Task: estimate the ML-HSE06 result for the (100) SnSiO₃ surface (space group P2₁/c) (from the bulk band edges).
Answer: ionization potential 5.80 eV

Q: What does ML-HSE06 give for the (131) SnTe surface (space group Cmcm) (from the bulk band edges)?
A: The ionization potential is 4.50 eV.